Approximate values: calculated results with some random noise added.

Approximate HSE06 hybrid DFT pair binding energy for E_F = E_v + E_g/2 (isolated defects minus complex) for K on Sn's site next to Na on Sn's site in alpha-SnO (P4/nmm): about 0.19 eV.
For a system consisting of Ge migration by the vacancy mechanism in InP (F-43m, zinc-blende, on In's site, paired with a vacancy of In, charge -2), the approximate r2SCAN meta-GGA maximum E_saddle among steps that move the dopant is about 2.29 eV.
Our approximate r2SCAN with hybrid band edges estimate of the valence band offset (hole barrier) for a film of Ti₀.₇Al₀.₃O₁.₁₃N₀.₄₈ on GaN (remark: a learned potential made the glass) is 0.26 eV.
Approximate HSE06 hybrid DFT predicts the pair binding energy for E_F = E_v + E_g/2 (isolated defects minus complex) for a pair made of an indium vacancy defect and silicon incorporated on the indium sublattice in ZB indium monophosphide (remark: Si_In–v_In can rearrange into a lower defect; v_In can rearrange into a lower defect) to be about 0.74 eV.
Within approximate HSE06 hybrid DFT, the relative energy when substituting for Ge in the bulk-like region of Ge (main interface site = 0) for substitutional S on the Ge site at the GaAs/Ge(110) interface (1.46×10¹⁴/cm²) (remark: another sort of site lies lower) comes to about 0.47 eV.
The short answer is that the approximate HSE06 hybrid DFT ΔE vs. main interface site (In site, 3rd atomic layer of InP) for Fe_Al or Fe_In at the In₀.₅Al₀.₅As/InP(001) interface (1.43×10¹⁴/cm²) is about 0.0 eV.
With approximate r2SCAN+rVV10 with HSE06 band edges, the valence band offset ΔE_v (positive if lower in WS₂) for a bilayer with WS₂ on top of Sb₂Te₂Se (remark: this method failed a lab check: barrier for holes) is about 0.8 eV.
Result for a pair made of lutetium incorporated on the hafnium sublattice and carbon incorporated on the oxygen sublattice in monoclinic hafnium(IV) oxide (P2₁/c, no. 14), approximate r2SCAN meta-GGA level, metastable (+3/+4) CTL above the VBM: 0.61 eV.
For the metastable (−2/−1) CTL above the VBM of a pair made of aluminum incorporated on the zirconium sublattice and aluminum incorporated on the hafnium sublattice in hafnium zirconate (Pc, no. 7, compositionally ordered alloy), approximate r2SCAN meta-GGA yields about 0.37 eV.
We consider Pm-3m NdHg(100) on P4/nmm SnO(001) (remark: this method failed a lab check: a barrier's change between two metals on one substrate; 4f levels left out), for which the approximate r2SCAN+rVV10 with HSE06 band edges p-type barrier height is 0.57 eV.
